Provenance: each value below was estimated by a machine-learned model emulating the named method, and none was calculated or measured. Some random noise has been added.

Based on ML-estimated r2SCAN+rVV10, the relaxed work of adhesion for an interface holding 0.58 ML of N between Al(001) and orthorhombic perovskite-type LaScO3(100) (remark: this method failed a lab check: a work of adhesion's change between two substrates) is estimated at about 2.4 J/m².
When the first-neighbour pair formed by an interstitial F atom and interstitial Ti in bulk 2H-WSe2 is treated with ML-estimated HSE06, the neutral-pair binding energy is about 2.8 eV.
The ML-estimated HSE06 data give the pairing energy (isolated neutral defects minus neutral pair, positive if bound) for one Sc atom in place of a host Al atom paired with the Bi_As substitutional defect at nearest-neighbour distance in zinc-blende AlAs as 0.2 eV.
In this work, the relaxed interfacial work of separation for an overlayer of Ni(111) on Al2O3(100) (β-gallia structure) with an amount of F equivalent to 0.60 ML at the buried interface (remark: not checked against measurements) at the ML-estimated r2SCAN level is about 0.41 J/m².
The table lists the ML-estimated HSE06 pair binding energy (energy of the isolated neutral defects minus that of the neutral pair) for a complex of S on the Ge sublattice and P on the Si sublattice at nearest-neighbour separation in SiGe as 1.1 eV.
Within ML-estimated r2SCAN, the best-site segregation energy for an interface between HfSi and Ge(110) containing the Be-on-Ge substitution (remark: an idealized interface) comes to about -1.0 eV.
For reference, the ML-estimated HSE06 binding energy (separated minus paired, all defects neutral) for the first-neighbour pair formed by an interstitial F atom and a single Sr atom replacing Ge in Ge (Fd-3m) is about 1.85 eV.
ML-estimated HSE06 pairing energy (isolated neutral defects minus neutral pair, positive if bound) for the first-neighbour pair formed by substitutional Ag on the Si site and H at a site normally held by Si in SiGe, ordered as zinc blende (the real alloy is random): 1.0 eV.
The ML-estimated HSE06 result for the binding energy (energy released when two neutral defects form a neutral pair) of the nearest-neighbour pair of an extra Cr atom between lattice sites and O substituting for N in bulk hexagonal BN is 1.34 eV.
The ML-estimated HSE06 functional places the neutral complex binding energy for a defect pair in SiGe (F-43m) with the Bi-on-Si substitution next to an interstitial B atom at 0.8 eV.
The ML-estimated HSE06 value of the neutral complex binding energy for substitutional Pt on the Si site immediately neighbouring H at a site normally held by Ge in SiGe, ordered as zinc blende (the real alloy is random) is 2.01 eV.
Next is the nearest-neighbour pair of an extra Zn atom between lattice sites and substitutional Li on the Ge site in SiGe (F-43m), where ML-estimated HSE06 puts the pair binding energy (energy of the isolated neutral defects minus that of the neutral pair) at 4.67 eV.
